# ML estimates for real and hypothetical materials

At the ML-r²SCAN+rVV10 level, the CaHBr (001)/AlF3 (01-12) interface (remark: this method failed a lab check) shows an ideal work of separation of 0.23 J/m^2. At the ML-r²SCAN+rVV10 level, the AlB2 (0001)/Sr2Ta2O7 (010) interface (remark: this method failed a lab check) shows an ideal work of separation of 0.78 J/m^2. At the ML-r²SCAN+rVV10 level, the RuO2 (100)/Cu2CdSiS4 (010) interface (remark: this method failed a lab check) shows an ideal work of separation of 0.63 J/m^2. At the ML-r²SCAN+rVV10 level, the Cs2HgO2 (101)/Sr3SiO5 (110) interface (remark: this method failed a lab check) shows an ideal work of separation of 0.70 J/m^2. At the ML-r²SCAN+rVV10 level, the NiB (111)/InP (110) interface (remark: this method failed a lab check) shows an ideal work of separation of 1.51 J/m^2. At the ML-r²SCAN+rVV10 level, Fd-3m SrPd2(111) on Pnma SnSe(100) (remark: this method failed a lab check) shows an ideal work of separation of 1.46 J/m^2. At the ML-r²SCAN+rVV10 level, the Pt (111)/NbSi2 (0001) interface, coincidence cell 4 (remark: this method failed a lab check) shows an ideal work of separation of 5.19 J/m^2. At the ML-r²SCAN+rVV10 level, the LaS (100)/LiF (100) interface (remark: this method failed a lab check) shows an ideal work of separation of 0.32 J/m^2. According to ML-r²SCAN+rVV10, the AuSn4 (010)/YF3 (010) interface, coincidence cell 2 (remark: this method failed a lab check) has an ideal work of separation of 0.28 J/m^2. At the ML-r²SCAN+rVV10 level, P4/mbm Nb3Si2(100) on R-3m CuAlO2(01-12) (remark: this method failed a lab check) shows an ideal work of separation of 1.74 J/m^2. At the ML-r²SCAN+rVV10 level, the Ta (111)/TiAl (001) interface (remark: this method failed a lab check) shows an ideal work of separation of 4.29 J/m^2. At the ML-r²SCAN+rVV10 level, the Ti (10-10)/ZnRh2O4 (110) interface (remark: this method failed a lab check) shows an ideal work of separation of 6.73 J/m^2. At the ML-r²SCAN+rVV10 level, the Ba2ZrS4 (001)/ZrGeO4 (001) interface (remark: this method failed a lab check) shows an ideal work of separation of 0.74 J/m^2. At the ML-r²SCAN+rVV10 level, the WN (0001)/TiSi (210) interface (remark: this method failed a lab check) shows an ideal work of separation of 4.99 J/m^2. According to ML-r²SCAN+rVV10, the SrS (100)/TaB2 (10-11) interface (remark: this method failed a lab check) has an ideal work of separation of 0.81 J/m^2. According to ML-r²SCAN+rVV10, the tetragonal YSi2 (001)/Ca4P2O (001) interface (remark: this method failed a lab check) has an ideal work of separation of 0.98 J/m^2.